A fitted model's guesses for possibly hypothetical materials (not simulated directly)

| Formula | Space group | Functional | Conduction spin splitting [meV] |
|---|---|---|---|
| RbCu2Br3 | Cmcm | ML-r²SCAN + SOC | 0.0 |
| Ge(SeO3)2 | R3 | ML-r²SCAN + SOC | 8.1 |
| Fr2PbCl6 | Fm-3m | ML-r²SCAN + SOC | 0.0 |
| Na2WZr4O12 | C2/c | ML-r²SCAN + SOC | 0.0 |